Machine-learning estimates, not calculations

surrogate HSE06 hybrid DFT run on c-diindium trioxide, substitutional Nb impurity at the In site neighboring a substitutional Al impurity at the In site finished: binding energy (positive if they attract) (Fermi level at mid-gap) = 0.11 eV
ML-HSE06 hybrid DFT run on monoclinic zirconium(IV) oxide (#14), substitutional Mo impurity at the Zr site neighboring a substitutional Ge impurity at the Zr site (remark: shallow levels aren't counted) finished: transition level below conduction band (0/-2) = 1.49 eV
ML-predicted HSE06 hybrid DFT run on hafnium zirconate (#7), substitutional Si impurity at the Hf site neighboring a substitutional Mg impurity at the Zr site, long-range-ordered alloy finished: binding energy (positive if they attract) (Mg_Zr(-2) + Si_Hf(0) → Mg_Zr–Si_Hf(-2)) = 0.47 eV
ML-predicted HSE06 hybrid DFT run on 2H-tungsten(IV) sulfide (#194), interstitial Fe atom neighboring a missing S atom finished: binding energy (positive if they attract) (v_S(-1) + Fe_i(0) → v_S–Fe_i(-1)) = 1.55 eV